Formula  Symmetry  Functional  Universal anisotropy index
monoclinic Te6I3Br3N2  P2_1/m, monoclinic  ML-r²SCAN  1.42
monoclinic Tl15Sb2As3S15  Cm, monoclinic  ML-r2SCAN+rVV10  0.66
orthorhombic Ru3WY  Pnma, orthorhombic  ML-r²SCAN  0.251
trigonal Bi8NiW  P-31c, trigonal  ML-r²SCAN  1.45